Machine-learning estimates, not calculations

Formula	Method	Remark	Work of separation [J/m²]
Ru2Si(100) [Pnma] deposited on Mo(110) [Im-3m]	ML-r²SCAN+rVV10	-	5.12
Ti3AlN(110) [Pm-3m] deposited on HgCdO2(11-1) [C2/m]	ML-r²SCAN+rVV10	this method failed a lab check: work of separation	4.49
Pd4Se(001) [P-421c] deposited on W(111) [Im-3m]	ML-r²SCAN+rVV10	-	5.09
In(101) bonded to NbB(111) (CrB structure)	ML-r²SCAN+rVV10	this method has passed no lab check, and failed one on pairs that react	2.33
GeS(100) [Pnma] deposited on LaSeF(10-12) [P63/mmc]	ML-r²SCAN+rVV10	-	0.74
MgO2H2(0001) [P-3m1] deposited on ZnO(10-10) [P63mc]	ML-r²SCAN+rVV10	-	0.99
CsPbCl3(100) [Pm-3m] deposited on MoS2(0001) [R3m]	ML-r²SCAN+rVV10	-	0.29
P-421m AgYTe2(101) on R3c LiNbO3(11-20)	ML-r²SCAN+rVV10	-	1.05
Pm-3m NdCd(110) on R-3m B6O(0001)	ML-r²SCAN+rVV10	this method failed a lab check: work of separation	2.86
Pb(110) [Fm-3m] deposited on CdSe(110) [F-43m]	ML-r²SCAN+rVV10	this method failed a lab check: work of separation	0.53
CoSi2(111) [Fm-3m] deposited on YZn(111) [Pm-3m]	ML-r²SCAN+rVV10	-	2.88
YB6(110) [Pm-3m] deposited on KN3(112) [I4/mcm]	ML-r²SCAN+rVV10	this method failed a lab check: work of separation	1.06
YB12(110) [Fm-3m] deposited on CdTe(110) [F-43m]	ML-r²SCAN+rVV10	this method failed a lab check: work of separation	1.15
IrGe4(10-10) [P3121] deposited on YPo(100) [Fm-3m]	ML-r²SCAN+rVV10	-	1.61
YbSi2(11-20) [P6/mmm] deposited on HfTe5(010) [Cmcm]	ML-r²SCAN+rVV10	-	0.52
YPt3(100) [Pm-3m] deposited on SrMg(100) [Pm-3m]	ML-r²SCAN+rVV10	-	4.17
CuPd(110) bonded to N-terminated MoN(11−20) (δ-MoN structure)	ML-r²SCAN+rVV10	this method has passed no lab check, and failed one on pairs that react	2.01
MgGeP2(110) [I-42d] deposited on HfSiO4(101) [I41/amd]	ML-r²SCAN+rVV10	-	1.21
C2/m NbTe2(20-1) on C2/m Nb2Se(001)	ML-r²SCAN+rVV10	-	0.79
Zn(0001) bonded to Sn-terminated SrSnO3(010) (orthorhombic perovskite structure)	ML-r²SCAN+rVV10	this method failed a lab check: a work of adhesion's change between two substrates	1.23
PdCoO2(01-12) [R-3m] deposited on Co2AlSi2(0001) [P-3m1]	ML-r²SCAN+rVV10	-	2.25
Im-3m Na(100) on C2/m HgCdO2(100)	ML-r²SCAN+rVV10	this method failed a lab check: work of separation	1.15
Cmmm Ta5B6(010) on Fm-3m PbTe(110)	ML-r²SCAN+rVV10	this method failed a lab check: work of separation	1.35
IrSi(101) [Pnma] deposited on SrAs(10-10) [P-62m]	ML-r²SCAN+rVV10	this method failed a lab check: work of separation	1.92
R-3m Ba3Nb2O8(01-12) on R-3m NaHoS2(10-14)	ML-r²SCAN+rVV10	-	0.8
Zr5Te4(110) [I4/m] deposited on BaHCl(001) [P4/nmm]	ML-r²SCAN+rVV10	this method failed a lab check: work of separation	0.33
NiSb(10-10) [P63/mmc] deposited on RbDyO2(10-14) [R-3m]	ML-r²SCAN+rVV10	this method failed a lab check: work of separation	0.57
CoPt(001) [P4/mmm] deposited on Ta2O5(100) [C2/c]	ML-r²SCAN+rVV10	this method failed a lab check: work of separation	1.55
NbSi2(10-10) [P6222] deposited on HfN(100) [Fm-3m]	ML-r²SCAN+rVV10	-	2.71
Fm-3m LaH2(110) on Pm-3m HfIr3(100)	ML-r²SCAN+rVV10	-	2.55
BaNb4O6(001) [P4/mmm] deposited on Pt(100) [Fm-3m]	ML-r²SCAN+rVV10	-	2.34
TaP(103) [I41md] deposited on Ru(0001) [P63/mmc]	ML-r²SCAN+rVV10	-	4.04